Estimated by a model fitted to DFT

crystal; space group; system; theory; remark; result
C; Fd-3m; C_i-N_i complex; surrogate HSE06; -; binding energy (positive if they attract) (between neutral defects) 4.86 eV
3C-SiC; F-43m; S atom occupying a C site next to interstitial F; ML-estimated HSE06; -; binding energy (positive if they attract) (Fermi level at the valence band's top) -0.54 eV
CaF2; Fm-3m; I migration by the vacancy mechanism, fluorite-type, on F's site, paired with a vacancy of F, charge -1; ML-r2SCAN; -; diffusion barrier 2.98 eV
InGaZnO4; P2/m; In vacancy immediately neighbouring substitutional Na on the In site, an ordered alloy; ML-HSE06; -; E_B (neutral) 1.47 eV
tungstenite (WS2); P63/mmc; Cl on S's site next to Se on S's site; estimated HSE06; -; complex binding energy, Cl_S(0) + Se_S(0) → Cl_S–Se_S(0) -0.04 eV
zinc-blende ZnSe; -; vacancy of Se next to interstitial C; ML-estimated HSE06; -; energy lowering upon pairing, v_Se(+2) + C_i(0) → v_Se–C_i(+2) 1.14 eV
bulk 2H-MoS2; -; 1NN complex of an interstitial Na atom with the Mn_i defect; surrogate HSE06; -; pair binding energy for a Fermi level at the valence band's top -0.68 eV
zinc-blende GaAs; -; Al_Ga-Nb_Ga complex; ML-predicted HSE06; shallow levels aren't counted; (+2/+1) level measured from the valence band maximum 0.38 eV
rutile SnO2; P42/mnm; Sr on Sn's site next to interstitial vanadium (V, which isn't a vacancy); ML-estimated DFT-HSE06; -; binding energy (positive if they attract) (Fermi level at the valence band's top) 0.85 eV
low quartz (SiO₂); -; complex of a Zn-on-Si substitution and a vanadium interstitial; ML-estimated HSE06; -; binding energy (energy cost of separating the pair) for Zn_{Si}′′ + vanadiumᵢ• -> (Zn_{Si}-vanadiumᵢ)′ 3.05 eV
Si-I; -; Ag on the Si sublattice next to interstitial N; estimated HSE06; -; binding energy (positive if they attract) (Ag_Si(-1) + N_i(0) → Ag_Si–N_i(-1)) 1.47 eV
quartz-type GeO2; -; O-site C with an adjacent O vacancy in charge state +2; surrogate HSE06; -; diffusion barrier 2.87 eV
wurtzite ZnO; -; N_O-Ta_Zn pair; ML-HSE06; -; pair binding energy at total charge +2 2.22 eV
Hf0.5Zr0.5O2 in hafnia's polar orthorhombic form, with Hf and Zr in alternate (001) planes; -; C_Hf-Ti_Zr complex; ML-HSE06; shallow levels aren't counted; transition level above valence band (0/-1) 3.91 eV
alpha-Ge; -; complex of P substituting for Ge and a N interstitial; ML-predicted HSE06; shallow levels aren't counted; distance of the +1/0 level below the conduction band 0.7 eV
monoclinic ZrO2; -; nearest-neighbor pair of a K atom at an interstitial site and Ge on the Zr site; estimated HSE06; -; energy released by the reaction Ge_Zr(-2) + K_i(+1) → Ge_Zr–K_i(-1) 0.87 eV
θ-Al2O3; -; B atom occupying an Al site paired with a Li atom at an interstitial site; surrogate HSE06; -; association energy for B_Al(0) + Li_i(+1) → B_Al–Li_i(+1) 0.43 eV
wurtzite GaN; P63mc; O on N's site next to Ta on Ga's site; estimated HSE06; shallow levels aren't counted; transition level above valence band (+2/+1) 2.19 eV
InP; F-43m; C hopping via vacancies, zinc-blende, on In's site, paired with a vacancy of In, charge -2; ML-r2SCAN; -; migration energy 3.07 eV
wurtzite AlN; -; Ti occupying one Al site adjacent to the O_i defect; ML-estimated HSE06; -; binding energy with the Fermi level at the valence band's top 0.07 eV
Sc2O3; Ia-3; lanthanum migration by the vacancy mechanism, bixbyite, on Sc's site, paired with a vacancy of Sc, charge -3; ML-predicted r2SCAN; -; long-range migration barrier 2.84 eV
monoclinic HfO2; -; W on the Hf sublattice directly beside Co at an interstitial site; ML-HSE06; shallow levels aren't counted; E(-2/-3) − E_VBM 5.25 eV
SiGe, ordered as zinc blende (the real alloy is random); -; 1NN complex of one N atom in place of a host Ge atom with a single Sn atom replacing Ge; ML-predicted HSE06; shallow levels aren't counted; thermodynamic charge transition level (0/-1) from the valence band 0.73 eV
AlAs; -; Sn_int^+2, zinc-blende; ML-predicted HSE06; -; migration barrier 1.62 eV
β-Ga2O3; -; single H interstitial directly beside K at an interstitial site; ML-estimated HSE06; -; fixed-charge binding energy (q = +2) -0.21 eV
c-BN; -; Zr_B-N_i pair; ML-estimated HSE06; shallow levels aren't counted; transition level above valence band (0/-2) 5.29 eV
YF3; -; N atom at an interstitial site with charge +1, orthorhombic; estimated r2SCAN; -; energy barrier for diffusion (excluding formation) 0.95 eV
zircon (ZrSiO4); -; Al on Si's site next to Nb on Si's site; estimated HSE06; shallow levels aren't counted; transition level above valence band (+1/0) 0.38 eV
zinc-blende GaP; -; Ru_int(+1); estimated HSE06; -; diffusion barrier 1.01 eV
hexagonal La2O3; -; Sc on the La site beside C replacing an O atom; surrogate HSE06; -; binding energy (positive if they attract) (C_O(+2) + Sc_La(0) → C_O–Sc_La(+2)) 1.12 eV
bcc Ta; -; Mg_Ta–V_Ta pair; surrogate r2SCAN; -; activation energy for migration 0.82 eV
zinc-blende GaSb; -; complex of iron in place of one gallium atom and a strontium atom occupying a gallium site; estimated HSE06; -; binding energy (positive if they attract) (Fermi level at mid-gap) -0.16 eV